Machine-learning estimates, not calculations

- Fm-3m Co2MnGa(100) on Pm-3m LaPd3(100): surrogate r2SCAN+rVV10 ideal work of separation (W_sep) 4.47 J/m2
- C2/m CuAl(10-1) on I41/a CaWO4(101): surrogate r2SCAN+rVV10 (remark: this method failed a lab check: work of separation) ideal work of separation (W_sep) 0.91 J/m2
- orthorhombic YGe(010)/ε-GaSe(0001) stack: surrogate r2SCAN+rVV10 (remark: this method failed a lab check: work of separation) ideal work of separation (W_sep) 0.77 J/m2
- Im-3m Cr(110) on F-43m BAs(110): surrogate r2SCAN+rVV10 (remark: this method failed a lab check: work of separation) ideal work of separation (W_sep) 2.95 J/m2
- cubic Laves phase HfMo2(111)/rhombohedral Ge4As2Te7(0001) stack: surrogate r2SCAN+rVV10 (remark: this method failed a lab check: work of separation) ideal work of separation (W_sep) 3.29 J/m2
- orthorhombic LaInO3(100)/perovskite CaSnO3(001) stack: surrogate r2SCAN+rVV10 ideal work of separation (W_sep) 2.71 J/m2
- Sb(0001)/GaN(10−10) (wurtzite type) interface: surrogate r2SCAN+rVV10 (remark: this method failed its lab check) separation work 0.58 J/m2
- rhombohedral Bi(01-12)/enargite-type Cu3PSe4(010) stack: surrogate r2SCAN+rVV10 (remark: this method failed a lab check: work of separation) ideal work of separation (W_sep) 0.35 J/m2
- tetragonal MnGa(001)/cubic ScAuSn(110) stack: surrogate r2SCAN+rVV10 (remark: this method failed a lab check: work of separation) ideal work of separation (W_sep) 2.82 J/m2
- cubic Sc3InN(100)/hexagonal MoS2(0001) stack: surrogate r2SCAN+rVV10 (remark: this method failed a lab check: work of separation) ideal work of separation (W_sep) 1.51 J/m2
- cubic TaN(100)/cubic Co2MnSi(110) stack: surrogate r2SCAN+rVV10 ideal work of separation (W_sep) 3.07 J/m2
- hexagonal NiSb(0001)/rhombohedral RbErO2(10-14) stack: surrogate r2SCAN+rVV10 (remark: this method failed a lab check: work of separation) ideal work of separation (W_sep) 1.39 J/m2
- cubic YZn(100)/orthorhombic ScGe(001) stack: surrogate r2SCAN+rVV10 ideal work of separation (W_sep) 2.21 J/m2
- RuAl(110) on TaN(11−20) (ε-TaN structure): surrogate r2SCAN+rVV10 (remark: this method has passed no lab check, and failed one on pairs that react) separation work 3.15 J/m2
- cubic Fe(110)/tetragonal Ir3Si(110) stack: surrogate r2SCAN+rVV10 ideal work of separation (W_sep) 5.08 J/m2
- Fd-3m LaRh2(110) on Cmcm ZrSi2(010): surrogate r2SCAN+rVV10 ideal work of separation (W_sep) 4.35 J/m2